Estimated by a model fitted to DFT

The complex formed by interstitial vanadium and a Ge substitutional in Si-I was studied in surrogate HSE06, where its binding energy for E_F at the CBM (energy released on pairing) equals 0.03 eV.
The (Fe_i–W_Ga) defect complex in wurtzite GaN [#186] was studied in estimated HSE06, where its binding energy for W_Ga²⁺ + Fe_i⁺ → (W_Ga-Fe_i)³⁺ (energy released on pairing) equals -0.56 eV.
Ag on Ca's site next to Ba on Ca's site in CaF2 [Fm-3m] was studied in estimated HSE06 (remark: shallow levels aren't counted), where its (+/0) thermodynamic transition level above the valence band edge equals 1.27 eV.
The (H_i–Al_O) defect complex in sapphire (Al2O3) was studied in ML-estimated HSE06, where its binding energy for neutral pair from neutral constituents (energy released on pairing) equals 3.82 eV.
Within ML-predicted HSE06, the (Lu_Hf–B_Hf) defect complex in monoclinic HfO2 [#14] is found to have a binding energy for B_Hf⁺ + Lu_Hf⁰ → (B_Hf-Lu_Hf)⁺ (energy released on pairing) of 1.33 eV.
The (Se_O–Ga_Hf) defect complex in HfSiO4 [#141] was studied in ML-estimated HSE06, where its binding energy for Ga_Hf⁺ + Se_O⁴⁺ → (Ga_Hf-Se_O)⁵⁺ (energy released on pairing) equals 2.3 eV.
Interstitial Fe diffusion in YOF [#166] (rhombohedral, neutral) was studied in surrogate r²SCAN, where its migration barrier equals 1.66 eV.
The (Cu_La–Ca_La) defect complex in hexagonal La2O3 [#164] was studied in ML-HSE06 (remark: shallow levels aren't counted), where its (−/2−) thermodynamic transition level above the valence band edge equals 1.69 eV.
Within surrogate HSE06, the (Cu_i–V_N) defect complex in sinoite (Si2N2O) is found to have a binding energy for E_F at the CBM (energy released on pairing) of 1.21 eV.
Within ML-predicted HSE06, Ge on Al's site next to W on Al's site in wurtzite AlN [P63mc] (remark: shallow levels aren't counted) is found to have a (0/−) thermodynamic transition level above the valence band edge of 4.44 eV.
The (Be_i–Se_S) defect complex in molybdenite (MoS2) [#194] was studied in ML-predicted HSE06, where its binding energy for E_F at the CBM (energy released on pairing) equals 0.04 eV.
Within ML-predicted HSE06, Cd on Ga's site next to Y on Ga's site in beta-Ga2O3 [C2/m] (remark: shallow levels aren't counted) is found to have a (0/−) thermodynamic transition level above the valence band edge of 0.95 eV.
Within ML-HSE06, the (Na_Mg–Ag_Mg) defect complex in rocksalt MgO is found to have a binding energy for Ag_Mg⁺ + Na_Mg⁰ → (Ag_Mg-Na_Mg)⁺ (energy released on pairing) of 0.39 eV.
The (Te_Si–O_C) defect complex in 4H-SiC [#186] was studied in ML-HSE06 (remark: shallow levels aren't counted), where its (2+/+) thermodynamic transition level above the valence band edge equals 2.18 eV.
The (Sb_C–In_C) defect complex in cubic diamond (C) was studied in estimated HSE06, where its binding energy for E_F at the CBM (energy released on pairing) equals -0.62 eV.
Within ML-predicted HSE06, the (Te_N–Te_N) defect complex in beta-Si3N4 is found to have a binding energy for neutral pair from neutral constituents (energy released on pairing) of 1.55 eV.
The (V_Si–Sr_Si) defect complex in alpha-quartz SiO2 [#154] was studied in ML-estimated HSE06, where its binding energy for Sr_Si⁰ + V_Si⁰ → (Sr_Si-V_Si)⁰ (energy released on pairing) equals 4.63 eV.
The (F_i–Cu_In) defect complex in CuAu-I ordered GaInAs2 [#115] (ordered alloy) was studied in ML-predicted HSE06, where its binding energy for Cu_In⁻ + F_i⁺ → (Cu_In-F_i)⁰ (energy released on pairing) equals 0.68 eV.
The (Ta_In–Ge_In) defect complex in ZnGaInO4 [#10] (ordered alloy) was studied in estimated HSE06, where its binding energy for neutral pair from neutral constituents (energy released on pairing) equals -0.46 eV.
The (Zr_Y–Y_O) defect complex in cubic Y2O3 was studied in ML-predicted HSE06 (remark: shallow levels aren't counted), where its (6+/4+) thermodynamic transition level above the valence band edge equals 1.98 eV.
Interstitial Hf diffusion in ZrO2 [#137] (tetragonal, +2 charge state) was studied in ML-r²SCAN, where its migration barrier equals 2.09 eV.
Within estimated HSE06, the (H_i–Zn_Ge) defect complex in diamond-cubic Ge [#227] is found to have a binding energy for neutral pair from neutral constituents (energy released on pairing) of 1.77 eV.
Within estimated HSE06, a Na-on-Sc substitution neighboring a Te-on-O substitution in C-type Sc2O3 (remark: shallow levels aren't counted) is found to have a (2+/0) thermodynamic transition level above the valence band edge of 1.84 eV.
Within ML-HSE06, the (N_P–Hf_Ga) defect complex in zincblende GaP is found to have a binding energy for neutral pair from neutral constituents (energy released on pairing) of 0.41 eV.
Diffusion of Ga-site Hf via Ga vacancies in GaSb [#216] (zinc-blende, -2 charge state) was studied in ML-predicted r²SCAN, where its migration barrier equals 1.98 eV.
The (P_As–Ag_Ga) defect complex in zincblende GaAs was studied in ML-HSE06, where its binding energy for Ag_Ga⁰ + P_As⁰ → (Ag_Ga-P_As)⁰ (energy released on pairing) equals 0.27 eV.
Within ML-estimated HSE06, Li on W's site next to a vacancy of S in 2H-WS2 [P63/mmc] is found to have a binding energy for Li_W³⁻ + V_S⁰ → (Li_W-V_S)³⁻ (energy released on pairing) of 0.62 eV.
Within surrogate HSE06, the (V_S–Y_Zn) defect complex in zincblende ZnS [#216] is found to have a binding energy for E_F at midgap (energy released on pairing) of 0.83 eV.
Within estimated HSE06, the (Se_O–In_Zr) defect complex in ZrHfO4 [#7] (ordered alloy) (remark: shallow levels aren't counted) is found to have a (+/−) thermodynamic transition level below the conduction band edge of 3.57 eV.
Within ML-HSE06, the (Sc_Ge–F_O) defect complex in rutile GeO2 is found to have a binding energy for E_F at midgap (energy released on pairing) of 0.83 eV.
The (Mo_W–C_Se) defect complex in 2H-WSe2 [#194] was studied in ML-estimated HSE06 (remark: shallow levels aren't counted), where its (−/2−) thermodynamic transition level above the valence band edge equals 1.33 eV.
Interstitial As diffusion in TiO2 [#141] (anatase, +3 charge state) was studied in ML-r²SCAN, where its migration barrier equals 1.45 eV.